Machine-learning estimates

Formula  Space group  Theory  Surface energy per unit area [J m⁻²]
(001)-oriented Mn₂Rh₃Sn surface  P2/m  ML-r2SCAN meta-GGA  1.70
(112)-oriented Sr₁₉Te₁₂P₄Se₁₅ surface  I4/mmm  ML-r²SCAN+rVV10  0.55
(100)-oriented Sc₄SnO₂ surface  I4/mmm  ML-r2SCAN meta-GGA  1.00
(001)-oriented LaGeBi₂ surface  Pmma  ML-r2SCAN meta-GGA  0.39